ML estimates (not first-principles results):

We ran ML-r²SCAN+D3 on amorphous As50Sb17Te22Se11 (remark: a learned potential made the glass) and found that its formation energy per atom (ΔE_f) is 0.07 eV atom⁻¹. When amorphous Al11Ge7Sb22Te60 is calculated with ML-r²SCAN+D3 (remark: a learned potential made the glass), the formation energy per atom (ΔE_f) is -0.09 eV atom⁻¹. We ran ML-r²SCAN on amorphous 73.4SiO2·26.6Ta2O5 (remark: a learned potential made the glass) and found that its formation energy per atom (ΔE_f) is -2.92 eV atom⁻¹. We ran ML-r²SCAN+D3 on amorphous Ge12Si9Te32Se47 (remark: a learned potential made the glass) and found that its formation energy per atom (ΔE_f) is -0.11 eV atom⁻¹. When amorphous Si0.78La0.22O1.422N0.312 is calculated with ML-r²SCAN (remark: a learned potential made the glass), the formation energy per atom (ΔE_f) is -2.71 eV atom⁻¹. When amorphous 86GeO2·10.4TiO2·3.6Y2O3 is calculated with ML-r²SCAN (remark: a learned potential made the glass), the formation energy per atom (ΔE_f) is -2.29 eV atom⁻¹. We ran ML-r²SCAN on amorphous Ga0.59Al0.41O1.091N0.273 (remark: a learned potential made the glass) and found that its formation energy per atom (ΔE_f) is -2.24 eV atom⁻¹. We ran ML-r²SCAN on amorphous Al0.71Si0.29O1.116N0.352 (remark: a learned potential made the glass) and found that its formation energy per atom (ΔE_f) is -2.55 eV atom⁻¹.